{"compound": "Cs7KMn7CdCl24", "space_group": "Pm-3m", "system": "(221) surface, from the bulk band edges", "method": "ML-r2SCAN+U", "VBM depth below vacuum [eV]": 6.56}
{"compound": "zirconium", "space_group": "P63/mmc", "system": "single aluminum impurity atom", "method": "ML-DFT (r2SCAN)", "solution energy E_sol (elemental solute reference) [eV]": -0.83}
{"compound": "Sm2Ti2O5S2", "space_group": "I4/mmm", "system": "Tb on Sm's site, in the growth that favours it most", "method": "ML-r2SCAN with HSE06 band edges", "remark": "further charges may be stable", "defect formation energy E^f for a mid-gap Fermi level [eV]": -0.03}
{"compound": "germanium(111) with a TiRe overlayer", "method": "ML-DFT (r2SCAN)", "γ_int [J/m²]": 0.45}